the Al1 Ca1 Si1(0001) surface (P6<sub>3</sub>/mmc) was studied in ML-DFT (r2SCAN), where its adsorption energy E<sub>ads</sub> of H at the r2SCAN level equals -0.68 eV. the Mg7 Rb2 Te8(0 0 1) surface (P-4m2) was studied in ML-r²SCAN+rVV10, where its IP equals 2.61 eV. Within ML-DFT (r2SCAN), Hg11 K3 Os12 Rh36 Sr3 (Im-3) is found to have a modulus of elasticity in shear of 48.2 GPa. Within ML-r²SCAN+rVV10 with HSE06 band edges, I-42d MgGeAs2(100) on F-43m BN(111)B is found to have a VBO (MgGeAs<sub>2</sub> relative to BN) of 1.48 eV. the C4 O1 Zr5(0001) surface (R-3m) was studied in ML-DFT (r2SCAN), where its adsorption energy E<sub>ads</sub> of H at the r2SCAN level equals -1.30 eV. Ca3 N2 O1 Zn1 (P4/mmm) was studied in ML-DFT (r2SCAN), where its average electron effective mass equals 1.16 m_e. Within ML-r²SCAN+rVV10, amorphous Al64Si36 oxynitride with 12% N (remark: a learned potential made the glass) is found to have a Young's modulus of 135 GPa. Within ML-HSE06+SOC, the Hg<sub>x</sub>Mg<sub>1−x</sub>Se (x = 0.1875)/In<sub>0.3125</sub>Al<sub>0.25</sub>Ga<sub>0.4375</sub>As<sub>0.8125</sub>Sb<sub>0.1875</sub> heterojunction on InP(001) (remark: this method failed a lab check) is found to have a VBO (Hg<sub>0.1875</sub>Mg<sub>0.8125</sub>Se relative to In<sub>0.3125</sub>Al<sub>0.25</sub>Ga<sub>0.4375</sub>As<sub>0.8125</sub>Sb<sub>0.1875</sub>) of -1.41 eV. TiIr3 on Ga2AsP(001) was studied in ML-DFT (r2SCAN), where its interface energy equals 0.66 J/m². Within ML-DFT (r2SCAN), the In–Mg antisite pair in B4 In1 Mg4 Ni10 Pd1 (P4/mbm) (charge: 0) is found to have a defect formation energy E<sub>form</sub> of a closely spaced antisite pair of 0.37 eV. Am1 Cu2 F8 Na1 (I422) was studied in ML-DFT (r2SCAN), where its average electron effective mass equals 14.1 m_e. Within an ML model of a dielectric-dependent hybrid+SOC, the SrZr<sub>x</sub>Ge<sub>1−x</sub>O<sub>3</sub> (x = 0.25)/PbTiO<sub>3</sub> heterojunction on LaAlO<sub>3</sub>(001) (remark: this method failed a lab check) is found to have a CBO (PbTiO<sub>3</sub> relative to SrZr<sub>0.25</sub>Ge<sub>0.75</sub>O<sub>3</sub>) of -1.22 eV. Within ML-DFT (PBEsol), the N4 Y2 Zr3(10-12) surface (P-3m1) is found to have a work function of 2.67 eV. Within ML-RPBE, the Fe1 N4 Sc3(0 0 1) surface (Immm) is found to have a DFT-RPBE adsorption energy E<sub>ads</sub> of N of 1.21 eV. ordered K<sub>1.5</sub>Na<sub>0.5</sub>Te (Ibam) was studied in ML-r²SCAN+rVV10, where its modulus of elasticity in shear equals 7.2 GPa. Within ML-r²SCAN+rVV10, I-42d MgSiAs2(110) on P63/mmc WS2(0001) (remark: this method failed a lab check) is found to have an interfacial work of separation of 0.22 J/m².